# Learned estimates of DFT results (not first-principles results)

We ran ML-r2SCAN+rVV10 with HSE06 band edges on the YAlO3 (100)–Nb (110) interface and found that its electron barrier is 2.66 eV. When the SnO2 (101)–Cr (110) interface is calculated with ML-r2SCAN+rVV10 with HSE06 band edges, the electron barrier is -0.37 eV. When Sb(0001) on YF3(010) (β-YF3 structure) is calculated with ML-r2SCAN+rVV10 with HSE06 band edges, the electron barrier is 3.97 eV. We ran ML-r2SCAN+rVV10 with HSE06 band edges on the PbWO4 (001)–Pt (111) interface and found that its electron barrier is 2.17 eV. We ran ML-r2SCAN+rVV10 with HSE06 band edges on the YAlO3 (010)–Sr (111) interface and found that its electron barrier is 2.90 eV. We ran ML-r2SCAN+rVV10 with HSE06 band edges on the CaTiO3 (001)–CuPd (110) interface and found that its electron barrier is 0.56 eV. When the CaMoO4 (112)–Sb (0001) interface is calculated with ML-r2SCAN+rVV10 with HSE06 band edges, the electron barrier is 0.79 eV. We ran ML-r2SCAN+rVV10 with HSE06 band edges on Pd(001) on Li-ended LiAlO2(101) (γ-LiAlO2 structure) and found that its electron barrier is 3.20 eV. We ran ML-r2SCAN+rVV10 with HSE06 band edges on the LaInO3 (010)–Pt (111) interface and found that its electron barrier is 2.47 eV. We ran ML-r2SCAN+rVV10 with HSE06 band edges on the Si-terminated La2SiO5 (010)–TiAl (101) interface and found that its electron barrier is 1.58 eV. We ran ML-r2SCAN+rVV10 with HSE06 band edges on the BaF2 (110)–Re (0001) interface and found that its electron barrier is 3.41 eV. We ran ML-r2SCAN+rVV10 with HSE06 band edges on the CeO2 (111)–CoAl (110) interface and found that its electron barrier is 0.74 eV. We ran ML-r2SCAN+rVV10 with HSE06 band edges on the corundum-structured Ga2O3 (0001)–CuAu (101) interface and found that its electron barrier is 2.00 eV. When the Al2SiO5 (001)–Ni (111) interface is calculated with ML-r2SCAN+rVV10 with HSE06 band edges, the electron barrier is 3.72 eV. When Re(0001) on HfO2(210) (polar orthorhombic hafnia structure) is calculated with ML-r2SCAN+rVV10 with HSE06 band edges, the electron barrier is 2.53 eV. We ran ML-r2SCAN+rVV10 with HSE06 band edges on Li(110) on Zr-ended SrZrO3(101) (orthorhombic perovskite structure) and found that its electron barrier is 0.59 eV. When the SrO (001)–Fe (110) interface is calculated with ML-r2SCAN+rVV10 with HSE06 band edges, the electron barrier is 1.78 eV. We ran ML-r2SCAN+rVV10 with HSE06 band edges on the Al2SiO5 (001)–Pd (001) interface and found that its electron barrier is 4.09 eV. When the YF3 (010)–Ag (111) interface is calculated with ML-r2SCAN+rVV10 with HSE06 band edges, the electron barrier is 3.78 eV. When the Hf-terminated SrHfO3 (101)–Bi (0001) interface is calculated with ML-r2SCAN+rVV10 with HSE06 band edges, the electron barrier is 3.20 eV. We ran ML-r2SCAN+rVV10 with HSE06 band edges on CuZn(110) on MgF2(101) (rutile structure) and found that its electron barrier is 3.25 eV. We ran ML-r2SCAN+rVV10 with HSE06 band edges on the baddeleyite-structured HfO2 (−111)–CuPd (110) interface and found that its electron barrier is 2.32 eV. When K(110) on SrO-ended SrTiO3(001) (cubic perovskite structure) is calculated with ML-r2SCAN+rVV10 with HSE06 band edges, the electron barrier is 0.28 eV. When the polar orthorhombic hafnia-structured HfO2 (110)–TiAl (101) interface is calculated with ML-r2SCAN+rVV10 with HSE06 band edges, the electron barrier is 1.84 eV.